ML-DFT (r2SCAN) gives amorphous Ge13Si79As8 (remark: a learned potential made the glass) a zero-frequency dielectric constant of 14.8.
ML-DFT (r2SCAN) gives amorphous B20C46H34 (at.%, 1.558 g/cc) (remark: a learned potential made the glass) a zero-frequency dielectric constant of 6.33.
ML-DFT (r2SCAN) predicts that amorphous N35Sn26H39 at 2.261 g/cm³ (remark: a learned potential made the glass) has a zero-frequency dielectric constant of 13.9.
ML-DFT (r2SCAN) predicts that amorphous Hf0.57Al0.21Y0.13Ge0.09O1.354N0.318 (remark: a learned potential made the glass) has a zero-frequency dielectric constant of 17.6.